Q: What does ML-HSE06, of the electrons alone, at long wavelengths give for monoclinic InSeI in P2₁/c?
A: The refractive index anisotropy (Δn) is 0.194.

Q: What does ML-r²SCAN and r²SCAN+rVV10 give for monoclinic AgCd₂GaSe₂O₂ in Cm?
A: The refractive index anisotropy (Δn) is 0.191.

Task: estimate the ML-r²SCAN and HSE06 result for monoclinic BaBe(SeO₃)₂ in C2/c.
Answer: refractive index anisotropy (Δn) 0.114

Q: What does ML-r²SCAN+U and HSE06 give for Ba9P10 in P-1?
A: The refractive index anisotropy (Δn) is 0.184.